Properties predicted by machine learning for real and hypothetical materials

We ran ML-HSE on a S vacancy in monoclinic Hg2ZnS3 (Cc) (remark: further charges may be stable) and found that its (+/0) donor level above the valence band is 1.05 eV. When Se on Ga's site in CuGa2AsSe2 (Cm) is calculated with ML-HSE (remark: further charges may be stable), the (+/0) donor level above the valence band is 0.24 eV. We ran ML-r2SCAN+rVV10 with HSE06 band edges on Al incorporated on the La sublattice in rhombohedral SrLaSbTe (R3m) (remark: further charges may be stable) and found that its (+/0) donor level above the valence band is 0.01 eV. We ran ML-DD-RSH-CAM on La on the Si site in monoclinic CsLaSiSe4 (P21) (remark: further charges may be stable) and found that its (+/0) donor level above the valence band is 1.25 eV. When S incorporated on the N sublattice in orthorhombic Zr3N4 (Pnma) is calculated with ML-HSE (remark: further charges may be stable), the (+/0) donor level above the valence band is 2.00 eV. When a S self-interstitial in hexagonal TlBS2 (P63/mmc) is calculated with ML-r2SCAN with HSE06 band edges (remark: further charges may be stable), the (+/0) donor level above the valence band is 0.35 eV. When In on Cu's site in LaCuTeS (P21/c) is calculated with ML-r2SCAN with HSE06 band edges (remark: further charges may be stable), the (+/0) donor level above the valence band is 0.84 eV. We ran ML-DD-RSH-CAM on Te on the Hg site in rhombohedral Cd4HgTe5 (R3m) (remark: further charges may be stable) and found that its (+/0) donor level above the valence band is 0.42 eV.